BaRh11 (I41/amd) was studied in ML-r2SCAN, where its plasmonic quality −ε1/ε2 at 633 nm equals 0.83.
AgCu₃Y₄ (Pmmm) was studied in ML-r2SCAN, where its plasmonic quality −ε1/ε2 at 633 nm equals 0.57.